Source of all values: a machine-learned model estimating the named method's output, not calculations or measurements. Some random noise has been added.

With exchange and correlation described by ML-HSE06, the binding energy (positive if they attract) (between neutral defects) for the C_O-Ag_Si complex in quartz (silicon dioxide) (P3221) is 2.41 eV.
In the case of substitutional Ag on the W site with a vacancy left by a missing W atom as its nearest neighbour in monolayer WSe2, the neutral binding energy (referenced to the two isolated neutral defects, positive if pairing is favoured) from ML-HSE06 is about 0.7 eV.
Next is the H<sub>O</sub>-Se<sub>O</sub> complex in antiferrodistortive SrTiO<sub>3</sub>, where ML-HSE06 puts the association energy for neutral pair from neutral constituents (positive = bound) at 0.4 eV.
ML-HSE06 puts the binding energy (positive if they attract) (between neutral defects) for Sc on In's site next to W on In's site in bixbyite In2O3 (Ia-3) at 0.3 eV.
For reference, the ML-HSE06 neutral binding energy (referenced to the two isolated neutral defects, positive if pairing is favoured) for the 1NN complex of the Ta adatom with Hf occupying one Te site in monolayer MoTe2 is 1.52 eV.
[ML-HSE06] The pair binding energy (neutral defects, positive means attraction) for P(O)–Feᵢ in cuprite cuprous oxide is 1.86 eV.
The pairing energy (positive = bound) for neutral defects for Fe_i–Ni_Y in cubic yttrium oxide, according to ML-HSE06, is 3.0 eV.
The value we adopt for the ML-HSE06 pair binding energy for neutral pair from neutral constituents (energy released on pairing) of Cu incorporated on the Ga sublattice next to Ag incorporated on the Ga sublattice (Cu(Ga)–Ag(Ga)) in monoclinic gallium oxide is 0.3 eV.
With exchange and correlation described by ML-HSE06, the binding energy of the complex (isolated defects minus complex) for neutral defects for a complex of chromium at an interstitial site and a chlorine-for-arsenic substitution in CuAu-type InGaAs2 (modeled as an ordered alloy) is 0.3 eV.
Method: ML-HSE06; property: Eb for neutral pair from neutral constituents (positive means attraction); structure: Cd_Si–As_O in Si2N2O (Cmc2_1, no. 36); value: 2.9 eV.
Based on ML-HSE06, the binding energy (positive if they attract) (between neutral defects) for a Hf interstitial defect adjacent to a Zn substitutional on Ge (Hf(i)–Zn(Ge)) in α-quartz GeO2 (P3121) is estimated at about 7.37 eV.
